Estimates, from a fitted model

# ML-estimated bulk modulus B [GPa]; ML-estimated thermal conductivity k [W/(m K)]; ML-estimated atomic volume Ω [Å³/atom]; ML-estimated melting point [K]; ML-estimated rigidity modulus [gigapascals]
KCdPO4 | 56, 2.08, 14.16, 1300, 26.9
Zr3GeC2 | 180, 27.0, 15.05, 2700, 116
Sn2Os (Pnnm, No. 58) | 140, 16.0, 20.3, 1500, 68
Rb2B4PtC4 | 90, 14.3, 14.54, 1800, 57
Bi0.7Sb1.3Te3 | 38, 1.20, 32.4, 860, 19.4
TePd3 | 130, 9.9, 16.49, 1200, 24.6
NdP2 | 76, 2.46, 21.5, 1700, 45.1
LiCr3O8 | 50, 2.98, 12.16, 1000, 30.5
HfLa2O5 | 130, 3.50, 15.89, 2700, 60
ErSc6Se8 | 78, 10.3, 21.4, 2000, 42.2
EuMg2Ir | 62, 15.6, 22.2, 1200, 25.5
Ag4Al2DyLi2P5 | 78, 2.41, 17.86, 1300, 42.3
Tl2S3 | 24, 0.74, 25.8, 660, 10.0
ZnIn2O4 | 170, 12.4, 12.57, 2100, 62
Ca2Mn2SnH22 | 26, 1.87, 9.40, 560, 18.2
Zr2.2Ni2Sn0.8 | 150, 11.3, 17.18, 1700, 63
KB2Br7 | 8, 0.68, 30.5, 370, 4.14
Ba2CaSO6 | 110, 2.66, 14.04, 1900, 58
LaP2BiO8 | 100, 1.81, 13.20, 1500, 43.4
Y0.15Sc0.85I3 | 14, 0.83, 38.9, 980, 9.0
NdCo2O5 | 160, 4.10, 11.47, 1700, 62
Cd2Ge | 59, 12.1, 22.7, 710, 25.9
Sn0.1Pb0.9 | 41, 16.8, 30.2, 520, 10.7
YSe0.94S0.06 | 80, 15.9, 23.2, 2300, 36.0
EuCu1.15Ag0.6P2 | 72, 3.07, 18.30, 1300, 39.6
Y2C2 | 110, 15.6, 16.96, 2300, 62
RuN2 | 340, 74, 8.64, 1500, 210
K3HTe2O8 | 43, 1.67, 15.13, 1000, 21.7
V0.49W0.51Si2 | 200, 24.5, 13.15, 2000, 168
Fe0.4Mn0.6 (Fm-3m, No. 225) | 120, 13.6, 12.17, 1500, 77
Ti1.07Fe0.93O3 | 170, 3.55, 10.54, 1700, 65
PrCO3F | 100, 2.01, 12.18, 1400, 43.7